Machine-learning estimates, not calculations

Formula	Method	Remark	Result
monoclinic zinc metavanadate (001) covered by cubic ruthenium monosilicide (110)	ML-r²SCAN+rVV10	-	ideal work of separation (W_sep) 1.41 J m-2
cubic cobalt disilicide (110) covered by hexagonal ruthenium(0001)	ML-r²SCAN+rVV10	-	ideal work of separation (W_sep) 4.68 J m-2
W5Si3-type pentavanadium trisilicide (101) covered by tetragonal pentamolybdenum trisilicide (101)	ML-r²SCAN+rVV10	-	ideal work of separation (W_sep) 5.41 J m-2
P4/nmm Ta2Se(001) on Pm-3m HoRh(100)	ML-r²SCAN+rVV10	-	ideal work of separation (W_sep) 1.96 J m-2
P-62m Yb3Si5(10-11) on Fm-3m SrCl2(110)	ML-r²SCAN+rVV10	this method failed a lab check: work of separation	ideal work of separation (W_sep) 0.75 J m-2
cubic zinc selenide (111)B covered by hexagonal yttrium disilicide (11-20)	ML-r²SCAN+rVV10	this method failed a lab check: work of separation	ideal work of separation (W_sep) 1.19 J m-2
Fm-3m Rh(100) on P-3m1 Co2AlSi2(0001)	ML-r²SCAN+rVV10	-	ideal work of separation (W_sep) 4.85 J m-2
P63mc CuI(10-10) on F-43m InP(111)B	ML-r²SCAN+rVV10	-	ideal work of separation (W_sep) 0.52 J m-2
P42/mnm CoGa3(100) on Fm-3m La(111)	ML-r²SCAN+rVV10	-	ideal work of separation (W_sep) 2.76 J m-2
P4132 Mo3Al2C(100) on Pnnm RuSb2(010)	ML-r²SCAN+rVV10	this method failed a lab check: work of separation	ideal work of separation (W_sep) 2.44 J m-2
Fm-3m Ag(100) on P42/m PdS(001)	ML-r²SCAN+rVV10	this method failed a lab check: work of separation	ideal work of separation (W_sep) 1.67 J m-2
P6/mmm HfB2(10-11) on P21212 As2SO6(001)	ML-r²SCAN+rVV10	this method failed a lab check: work of separation	ideal work of separation (W_sep) 0.94 J m-2
rhombohedral antimony(0001) covered by cubic tantalum carbide (100)	ML-r²SCAN+rVV10	-	ideal work of separation (W_sep) 0.75 J m-2
hexagonal tantalum disilicide (10-11) covered by face-centered cubic palladium(110)	ML-r²SCAN+rVV10	-	ideal work of separation (W_sep) 4.6 J m-2
corundum-structured indium oxide (0001)/lanthanum(001) interface	ML-r²SCAN+rVV10	this method failed a lab check: a work of adhesion's change between two substrates	separation work 3.23 J m-2
P6222 NbGe2(10-10) on P-6m2 TaN(10-10)	ML-r²SCAN+rVV10	-	ideal work of separation (W_sep) 1.97 J m-2